Compound & Method & Remark & n-type SBH [eV] \\
\hline
Au (100)/single-layer PtSe$_{2}$ & ML-r²SCAN+rVV10 with HSE06 band edges & this method failed a lab check & 0.86 \\